Predictions of a model fitted to DFT for possibly hypothetical materials (not first-principles results):

Calculations on Ta5Sb4 [P-62m] with ML-r2SCAN yield an interband ε2 (1 eV) of 31.6.
With ML-r2SCAN, we obtain for La2CdGe3 [Fmmm] an interband ε2 (1 eV) of 35.1.
Calculations on PdCaSr2Ba [P4/mmm, No. 123] with ML-r2SCAN yield an interband ε2 (1 eV) of 24.4.
Calculations on ErSb2In [I4/mmm, No. 139] with ML-r2SCAN yield an interband ε2 (1 eV) of 33.2.
With ML-r2SCAN, we obtain for AgCuZr2 [P4mm, No. 99] an interband ε2 (1 eV) of 21.8.
Calculations on MgCa4 [P-421c, No. 114] with ML-r2SCAN yield an interband ε2 (1 eV) of 17.4.
Calculations on Ca2LiSbP [P21/m] with ML-r2SCAN+rVV10 yield an interband ε2 (1 eV) of 2.83.
With ML-r2SCAN, we obtain for Pd3ScPt12 [P4/mmm, No. 123] an interband ε2 (1 eV) of 57.
Calculations on Ti4C2N5 [C2/m] with ML-r2SCAN yield an interband ε2 (1 eV) of 10.3.
Calculations on Au6Zn5AlMnLa3 [C2/m, No. 12] with ML-r2SCAN yield an interband ε2 (1 eV) of 43.3.
Calculations on HfTc2N [R-3m, No. 166] with ML-r2SCAN yield an interband ε2 (1 eV) of 31.2.
Calculations on CaNb2Si2C [P4/mmm] with ML-r2SCAN yield an interband ε2 (1 eV) of 25.5.
Calculations on Au2Ga4In14Mn [P42/mmc, No. 131] with ML-r2SCAN yield an interband ε2 (1 eV) of 75.
Calculations on Cu8NiSc3 [P3m1, No. 156] with ML-r2SCAN yield an interband ε2 (1 eV) of 37.7.
Calculations on Ga4Ir2HfY [Amm2, No. 38] with ML-r2SCAN yield an interband ε2 (1 eV) of 24.1.
Calculations on Ni5RhZn6 [Cmmm] with ML-r2SCAN yield an interband ε2 (1 eV) of 27.1.
Calculations on Ta4Mn3B2Pt5 [Pmmm, No. 47] with ML-r2SCAN yield an interband ε2 (1 eV) of 37.9.
Calculations on MgGaLa2N [P4/mmm, No. 123] with ML-r2SCAN yield an interband ε2 (1 eV) of 23.1.
With ML-r2SCAN, we obtain for Nb6WIn [Pm-3] an interband ε2 (1 eV) of 68.
Calculations on SnNb2N [R-3m, No. 166] with ML-r2SCAN yield an interband ε2 (1 eV) of 42.6.
Calculations on Ni2Co3Y21La14Se25 [P-6m2, No. 187] with ML-r2SCAN yield an interband ε2 (1 eV) of 20.7.
Calculations on PtTmAs [P63/mmc, No. 194] with ML-r2SCAN yield an interband ε2 (1 eV) of 20.7.
With ML-r2SCAN+rVV10, we obtain for ScSnTe3 [P21/m] an interband ε2 (1 eV) of 6.3.
Calculations on Cu5La4 [P63/mmc, No. 194] with ML-r2SCAN yield an interband ε2 (1 eV) of 52.3.